Learned estimates of DFT results for known or invented materials (not simulated directly):

We ran ML-r²SCAN on Lu3In5O12 (Ia-3d) and found that its bulk modulus −V(∂P/∂V) is 145 GPa. We ran ML-r²SCAN on AlMgZr<sub>2</sub> (P2<sub>1</sub>/m, #11) and found that its bulk modulus −V(∂P/∂V) is 83 GPa.